The following values are all machine-learning estimates of the named functional's results, rather than calculations or measurements. Some random noise has been added.

This section concerns a layer of Co(0001) on a substrate of Ti-ended Mn5Si3-type Ti5Si3(0001) with S at an areal density of 8.4 nm^-2 sandwiched between them (remark: not checked against measurements), whose work of separation in estimated r2SCAN is 2.25 J/m².
When the NiAl(110)/Ni2B(112) (CuAl2 structure) stack with 3.5 B atoms per square nanometre between the layers (remark: not checked against measurements) is treated with estimated r2SCAN, the relaxed separation work is about 3.0 J/m².
Here the relaxed separation work (lower of the values for leaving the impurity on the film or on the substrate) for a layer of TiN(001) on a substrate of bixbyite-type Y2O3(110) with 1.3e15 Cl atoms per square centimetre sandwiched between them (remark: this method failed a lab check: a work of adhesion's change between two substrates) is given by estimated r2SCAN+rVV10 as 0.7 J/m².
For NiAl(110) on N-ended Ta2N(-12-11) (ε-Fe2N structure) with Mg at a dose of 2.9e14 cm^-2 where the two meet (remark: this method has passed no lab check, and failed one on pairs that react), the work of adhesion (energy per area to part the interface into relaxed surfaces, leaving the impurity where the energy is lower) expected from estimated r2SCAN+rVV10 is about 2.5 J/m2.
Our estimated r2SCAN estimate of the work of separation after relaxation for the Au(111)-on-Sr-ended orthorhombic perovskite-type SrHfO3(101) interface carrying F impurities at 5.3e14 cm⁻² (remark: not checked against measurements) is 0.7 J/m2.
Note on an overlayer of Au(111) on ζ-Fe2N-type W2C(111) with 6.1 atoms of F per square nanometre at the buried interface (remark: this method has passed no lab check, and failed one on pairs that react): relaxed separation work (lower of the values for leaving the impurity on the film or on the substrate) with estimated r2SCAN+rVV10 is 0.84 J/m2.
For the Ir(001)/TiO2-ended BaTiO3(001) (cubic perovskite structure) interface after the addition of Zr at a dose of 3.2e14 cm^-2 (remark: not checked against measurements), the film-substrate work of separation (including relaxation, with the impurity remaining on the surface where it is more stable) at the estimated r2SCAN level of theory is 2.54 J/m2.
The table lists the estimated r2SCAN+rVV10 work of separation (relaxed, with the impurity staying on whichever surface gives the lower energy) for an overlayer of Ca(001) on B-ended aluminium diboride-type ZrB2(0001) with 1.43 ML of F at the buried interface (remark: this method has passed no lab check, and failed one on pairs that react) as 3.8 J/m².
This section concerns Ag(111)/MoSi2(001) (molybdenum disilicide structure) with O impurities at 1.2e15 cm⁻² between film and substrate (remark: this method has passed no lab check, and failed one on pairs that react), whose relaxed interfacial work of separation in estimated r2SCAN+rVV10 is 0.56 J/m².
The relaxed separation energy per unit area for Al(001) in contact with Al2O3(0001) (corundum structure) across an interface containing 2.0 atoms/nm² of F (remark: not checked against measurements), according to estimated r2SCAN, is 0.9 J/m².
